Estimates, from a fitted model

Columns: ML-estimated point of fusion [K]; ML-estimated incompressibility [gigapascals]; ML-estimated hardness [gigapascals]; ML-estimated highest phonon frequency [cm⁻¹]
Cs₂FeSe₄Sn | 1000 18.3 1.2 264
NaSCBr | 540 14.1 0.79 1207
RbS₂ | 660 14.1 0.9 533
K₆Ge₂O₇ | 1200 41.7 2.0 733
Mg₆S₅Te | 1700 60 1.9 367
La3C4 | 1900 80 6.8 1090
Ce₄O₃ | 2000 84 4.9 339
arsenic trifluoride | 300 9.1 0.9 686
PrMg2Sn6 | 890 51 1.7 201
Cs3DyI6 | 980 10.4 0.51 141
Hf0.9La0.1Al3 | 1800 103 4.3 350
Ru₈Pr₂₆Mg₉ | 940 49.7 2.2 231
Y₂GdKS₅ | 1800 54 2.8 338
Si₂BSbH₈ | 440 12.1 1.6 2560
Yb₂Ba | 1000 14.1 0.42 100
Rb₀.₆₃Tl₀.₃₇Br | 720 13.3 0.21 100
Rb₃B₂I₉ | 540 8.7 0.70 595
BiLi₉Te₆ | 1000 26.2 1.2 334
Ba2MoO5 | 1700 64 4.5 870
Tl₃Ba₅ | 990 19.2 0.9 97.1
Er2W5 | 2500 186 6.9 266
ZrI₃.₀₆₉F₀.₀₃₁ | 850 15.1 1.2 238
LiTe | 870 22.7 0.9 292
Ag3Ge4 | 660 79 2.6 217
K3SmF6 | 1300 33.2 1.1 439
GaAlMnTe₄ | 1100 32.3 2.2 302
Co₂W₃ | 2100 310 13 326
WCe | 1600 87 2.5 199
Nb₂La₆Cs₃Cl₃O₂₆ | 1400 57 2.8 1072
SnI₀.₀₅Se₀.₉₅ | 1000 32.5 0.70 169
FeGePd | 1100 146 4.4 258
ZnCd3Cl8 | 750 23.0 0.65 281